Learned estimates of DFT results (not simulated directly):

With ML-r2SCAN+rVV10, we obtain for the (100) face of HfSe2 (Ibam, orthorhombic) a predicted gap at face of 0.71 eV. Calculations on the (001) face of BaLaGaS4 (P21/m, monoclinic) with ML-r2SCAN+rVV10 yield a predicted gap at face of 2.11 eV. Calculations on the (100) surface of Ca2GeB2O7 (P-421m) with ML-DFT (r2SCAN) yield a predicted gap at face of 5.09 eV. Calculations on the (001) face of InSb2Se4F (C2/m, monoclinic) with ML-r2SCAN+rVV10 yield a predicted gap at face of 1.04 eV. With ML-DFT (r2SCAN), we obtain for the (10-1) face of Sr3TbCuSnAs2S10 (P21/c, monoclinic) (remark: 4f levels left out) a predicted gap at face of 1.33 eV. Calculations on the (100) face of double perovskite Nd2MgTiO6 with ML-DFT (r2SCAN) (remark: 4f levels left out) yield a predicted gap at face of 3.31 eV. With ML-r2SCAN+U, we obtain for the (110) face of Ag2Co3F8 (C2/m, monoclinic) a predicted gap at face of 2.13 eV. Calculations on the (10-14) surface of YFeO3 (R-3c) with ML-r2SCAN+U yield a predicted gap at face of 2.53 eV. With ML-r2SCAN+U, we obtain for the (001) face of Nd4Mg3O8 (I4/mmm, tetragonal) (remark: 4f levels left out) a predicted gap at face of 0.65 eV. With ML-DFT (r2SCAN), we obtain for the (011) face of K2Mg3S4 (Ibam, orthorhombic) a predicted gap at face of 3.48 eV. Calculations on the (111) surface of Ca2HfZrAlN13 (P21) with ML-DFT (r2SCAN) yield a predicted gap at face of 1.47 eV. Calculations on the (100) face of SrNbO3F (Pna21, orthorhombic) with ML-DFT (r2SCAN) yield a predicted gap at face of 3.36 eV.